Surrogate-model predictions

monoclinic hafnium dioxide, Y–Hf defect pair (Y_Hf–Hf_O); surrogate HSE06 (remark: shallow levels aren't counted); transition level above valence band (-2/-3) 5.5 eV